Calculated results with some random noise added

When the 1NN complex of a single Mg atom replacing Zn with Sn substituting for In in InGaZnO4 (P2/m) (an ordered alloy) is calculated with approximate HSE06, the energy lowering upon pairing, Mg_Zn(0) + Sn_In(+1) → Mg_Zn–Sn_In(+1) is 0.44 eV.

When S on O's site next to Sn on Hf's site in m-HfO2 is calculated with approximate HSE06 (remark: a level of S_O–Sn_Hf may be missing), the binding energy of the complex formed via S_O(+4) + Sn_Hf(0) → S_O–Sn_Hf(+4) is 0.1 eV.

When F on O's site next to N on O's site in monoclinic ZrO2 is calculated with approximate HSE06, the binding energy (positive if they attract) (F_O(+1) + N_O(-1) → F_O–N_O(0)) is -0.07 eV.

We ran approximate HSE06 on Mg at a site normally held by Ga as a nearest neighbour of As substituting for N in wurtzite GaN (remark: As_N–Mg_Ga(+3) has rearranged away from the named sites; As_N–Mg_Ga can rearrange into a lower defect) and found that its defect-pair binding energy for As_N(+1) + Mg_Ga(0) + 2 h⁺ → As_N–Mg_Ga(+3) is 1.91 eV.

When gold at a silicon site beside aluminum substituting for silicon in diamond cubic Si (Fd-3m) is calculated with approximate HSE06, the pair binding energy (Al_Si(-1) + Au_Si(+1) + h⁺ → Al_Si–Au_Si(+1)) is 1.1 eV.

When a complex of a single Y vacancy and the Si-on-Y substitution at nearest-neighbour separation in cubic Y2O3 (Ia-3) is calculated with approximate HSE06 (remark: the host may rearrange around Si_Y–v_Y(0)), the binding energy (positive if they attract) (between neutral defects) is 4.49 eV.

We ran approximate HSE06 on the Zr_Si-Zr_Si complex in low quartz (SiO2) and found that its binding energy (positive if they attract) (Zr_Si(0) + Zr_Si(0) → Zr_Si–Zr_Si(0)) is -0.21 eV.

We ran approximate HSE06 on an extra O atom between lattice sites directly beside the Y-on-Al substitution in sapphire (Al2O3) (remark: Y_Al–O_i(-2) is lower with its parts further apart) and found that its binding energy of the pair in charge state -2 is 0.99 eV.

When Si on La's site next to a vacancy of O in A-La2O3 is calculated with approximate HSE06, the neutral-state association energy is 0.1 eV.